At the ML-DFT-r2SCAN level, BeCa8O16Zn7 in P2221 shows an optical dielectric constant calculated with r2SCAN of 3.84.
According to ML-DFT-HSE06, non-crystalline Si0.61Mg0.39O0.86N0.5 (remark: a learned potential made the glass) has an estimated Eg including tail states of 4.20 eV.
According to ML-DFT-r2SCAN, the (1 0 0) facet of CeCuSTe in P21/c (from the bulk band edges) has an ionisation energy of 4.43 eV.
At the ML-DFT-r2SCAN level, MoNiZr2 in P4/mmm shows a shear modulus G of 41.4 GPa.